A fitted model's guesses for possibly hypothetical materials:

With ML-DFT-r2SCAN, we obtain for Th₂(CN₂)N₂ (P-3m1) (temp. 300 K) a lattice heat conductivity of 8 W/m·K.